Machine-learning estimates, not calculations

Compound, Symmetry, Case, Method, Remark, Result
C, Fd-3m, vacancy of C next to interstitial N, ML-estimated hybrid DFT (HSE06), -, binding energy (positive if they attract) (v_C(0) + N_i(0) → v_C–N_i(0)) 6.55 eV
hexagonal La2O3, P-3m1, As on O's site next to interstitial Be, estimated hybrid DFT (HSE06), -, binding energy (positive if they attract) (As_O(+5) + Be_i(+2) → As_O–Be_i(+7)) -1.11 eV
ferroelectric orthorhombic HfO2, -, Sr_Hf–In_Hf complex, estimated hybrid DFT (HSE06), -, binding energy (positive if they attract) (In_Hf(-1) + Sr_Hf(0) → In_Hf–Sr_Hf(-1)) 0.46 eV
4H-SiC, -, H_i–Ni_C complex, ML-estimated hybrid DFT (HSE06), -, binding energy (positive if they attract) (Ni_C(+1) + H_i(+1) → Ni_C–H_i(+2)) 0.45 eV
B1 MgO, -, C_i–N_O complex, ML-estimated hybrid DFT (HSE06), shallow levels aren't counted, transition level above valence band (-2/-3) 5.89 eV
monoclinic Ga2O3, -, Ga_i–Ga_i complex, estimated hybrid DFT (HSE06), -, binding energy (positive if they attract) (Ga_i(+3) + Ga_i(+3) → Ga_i–Ga_i(+6)) -2.08 eV
wurtzite AlN, -, Vac_N–Vac_N complex, ML-estimated hybrid DFT (HSE06), -, binding energy (positive if they attract) (v_N(+2) + v_N(+2) → v_N–v_N(+4)) -1.09 eV
alpha-quartz SiO2, -, K_i–H_i complex, ML-hybrid DFT (HSE06), shallow levels aren't counted, transition level above valence band (+2/0) 3.71 eV